Estimates from a network trained on simulations for materials that may not exist (not calculations).

Compound & Space group & Method & Estimated E_gap [eV] \\
\hline
LiCa2Zn3Ni2Sn & F222 & ML-HSE06 & 0.0 \\